Machine-learning estimates, not calculations

Hf0.5Zr0.5O2 in hafnia's polar orthorhombic form, with Hf and Zr in alternate (001) planes, Ga on Zr's site next to Si on Zr's site by surrogate HSE06 -> binding energy of the 0 complex 0.65 eV
bixbyite In2O3, Mg substituting for In and S occupying one O site side by side by estimated HSE06 (remark: shallow levels aren't counted) -> thermodynamic charge transition level (+1/-1) from the valence band 2.14 eV
sinoite (Si2N2O), Ga_Si-V_Si pair by ML-predicted HSE06 -> charge-conserving binding energy for Ga_Si(-1) + v_Si(+1) → Ga_Si–v_Si(0) 1.17 eV
β-Ga2O3, S at a site normally held by O and a single Se atom replacing O side by side by ML-predicted HSE06 (remark: shallow levels aren't counted) -> thermodynamic charge transition level (+4/+2) from the valence band 0.96 eV
tetragonal SrTiO3, boron on the strontium site paired with lanthanum replacing a strontium atom by ML-HSE06 (remark: shallow levels aren't counted) -> depth of the +2/0 level below the CBM 0.25 eV
C in Fd-3m, complex of one Al atom in place of a host C atom and one Re atom in place of a host C atom at nearest-neighbour separation by ML-predicted HSE06 -> binding energy, neutral complex from neutral partners 4.45 eV
α-Al2O3, complex of Ga replacing an Al atom and Sn replacing an Al atom by surrogate HSE06 -> fixed-charge binding energy for Ga_Al(0) + Sn_Al(-1) → Ga_Al–Sn_Al(-1) 0.14 eV
Mo, As_Mo–V_Mo pair, bcc by ML-estimated r2SCAN -> activation energy for migration 1.56 eV
InP in F-43m, interstitial gold diffusion, zinc-blende, charge +1 by surrogate r2SCAN -> kinetic barrier to long-range diffusion 0.61 eV
beta-Si3N4 in P63/m, nearest-neighbor pair of a Na_i interstitial and yttrium on the silicon site by surrogate HSE06 -> binding energy (positive if they attract) (Y_Si(-1) + Na_i(+1) → Y_Si–Na_i(0)) 0.92 eV
hexagonal La2O3, complex of gallium in place of one lanthanum atom and strontium in place of one lanthanum atom by surrogate HSE06 -> binding energy (attraction positive) for Ga_La(0) + Sr_La(-1) → Ga_La–Sr_La(-1) 0.15 eV
4H-SiC, tellurium substituting for silicon paired with a missing carbon atom by estimated HSE06 -> fixed-charge binding energy (q = -2) 3.96 eV
wurtzite GaN, one Sr atom in place of a host Ga atom as a nearest neighbour of the Mg-on-Ga substitution by ML-HSE06 -> energy released by the reaction Mg_Ga(0) + Sr_Ga(+1) → Mg_Ga–Sr_Ga(+1) 0.71 eV
monoclinic ZrO2 in P21/c, Na_Zr substitution paired with a Nb atom occupying a Zr site by ML-estimated HSE06 -> binding energy (positive if they attract) (Na_Zr(-3) + Nb_Zr(-1) → Na_Zr–Nb_Zr(-4)) -0.49 eV
c-BN, gallium on the boron site paired with vanadium at an interstitial site by ML-HSE -> binding energy E_b ((Ga_B-vanadium_i)^{•••} from Ga_B^{×} + vanadium_i^{•••}, positive means attraction) 0.23 eV
rutile TiO2 in P42/mnm, N at a site normally held by O and an interstitial Li atom side by side by ML-HSE06 -> binding energy for E_F pinned at mid-gap 0.04 eV
polar orthorhombic HfO2, vacancy of Hf next to interstitial Na by estimated HSE06 (remark: shallow levels aren't counted) -> 0/-1 ionization level above the VBM 1.46 eV
bixbyite Y2O3, Mg substituting for Y in the first coordination shell of the Mg-on-Y substitution by surrogate HSE06 -> association energy for Mg_Y(0) + Mg_Y(+1) → Mg_Y–Mg_Y(+1) 1.13 eV
alpha-quartz SiO2 in P3221, complex of strontium replacing a silicon atom and a copper atom at an interstitial site by ML-estimated HSE06 -> binding energy (positive if they attract) (Sr_Si(-2) + Cu_i(-1) → Sr_Si–Cu_i(-3)) -0.21 eV
wurtzite AlN in P63mc, missing N atom beside Ta at an Al site by surrogate HSE06 -> binding energy for Ta_Al(+2) + v_N(+2) → Ta_Al–v_N(+4) -1.6 eV
bixbyite Sc2O3, P replacing a Sc atom beside a Na atom occupying a Sc site by estimated HSE06 (remark: shallow levels aren't counted) -> -2/-4 level, VBM-referenced 5.33 eV
silicon, Ag on Si's site next to Pd on Si's site by ML-estimated HSE06 (remark: shallow levels aren't counted) -> distance of the +1/0 level below the conduction band 0.82 eV
bulk 2H-MoS2, nearest-neighbor pair of an extra, interstitial O atom and Ti on the Mo site by ML-estimated HSE06 -> binding energy (positive if they attract) (Ti_Mo(0) + O_i(0) → Ti_Mo–O_i(0)) 0.45 eV
LiTaO3, Pt on interstitial sites in the +4 charge state, rhombohedral by surrogate r2SCAN -> migration enthalpy 3.41 eV